Surrogate-model predictions

Cu3Al (100) [Pmmn] on a Li2PdO2 (011) [Immm] substrate
functional: estimated r²SCAN+rVV10
remark: this method failed a lab check: work of separation
work of separation: 1.08 J/m²

Pca21 ZrO2(100) on Immm K2PtS2(001)
functional: estimated r²SCAN+rVV10
work of separation: 0.44 J/m²

RuAl (100) [Pm-3m] on a Sr2Sn (001) [Pnma] substrate
functional: estimated r²SCAN+rVV10
remark: this method failed a lab check: work of separation
work of separation: 2.54 J/m²

Pm-3m ZrRh3(111) on Fm-3m Au(111)
functional: estimated r²SCAN+rVV10
work of separation: 3.63 J/m²

ZrTe3 (001) [P21/m] on a Pt2Si (100) [I4/mmm] substrate
functional: estimated r²SCAN+rVV10
work of separation: 1.45 J/m²

PrHg (110) [Pm-3m] on a MgAu (111) [Pm-3m] substrate
functional: estimated r²SCAN+rVV10
work of separation: 1.94 J/m²

I41/amd Mo2N(100) on Fm-3m VN(100)
functional: estimated r²SCAN+rVV10
work of separation: 3.91 J/m²

CuAlTe2 (001) [I-42d] on a ZnGa2O4 (100) [Fd-3m] substrate
functional: estimated r²SCAN+rVV10
work of separation: 2.36 J/m²

LuIr2 (100) [Fd-3m] on a HgIn (11-20) [R-3m] substrate
functional: estimated r²SCAN+rVV10
work of separation: 2.71 J/m²

NbGa3 (001) [I4/mmm] on a TaB (111) [Cmcm] substrate
functional: estimated r²SCAN+rVV10
work of separation: 3.64 J/m²

MoSe2 (0001) [P63/mmc] on a SrAgP (0001) [P63/mmc] substrate
functional: estimated r²SCAN+rVV10
work of separation: 0.71 J/m²

Pnma SnSe(100) on F-43m CdS(110)
functional: estimated r²SCAN+rVV10
work of separation: 0.4 J/m²

Ag (111) on a WO2 (100) (tugarinovite type) substrate
functional: estimated r²SCAN+rVV10
remark: this method has passed no lab check, and failed one on pairs that react
work of separation: 1.12 J/m²

R-3m PtCoO2(0001) on I4/mmm Pt2Si(100)
functional: estimated r²SCAN+rVV10
work of separation: 4.75 J/m²

Pnma Pt3Ge2(001) on Pm-3n Nb3Pt(111)
functional: estimated r²SCAN+rVV10
work of separation: 3.85 J/m²

P4/mmm CoPt(100) on P63/mmc Re(10-11)
functional: estimated r²SCAN+rVV10
work of separation: 5.18 J/m²